Calculated results with some random noise added

We ran approximate HSE06 on the 1NN complex of Si on the Hf sublattice with Sc occupying one Hf site in monoclinic HfO2 [P21/c] and found that its binding energy for Sc_Hf(-1) + Si_Hf(0) → Sc_Hf–Si_Hf(-1) is 0.39 eV.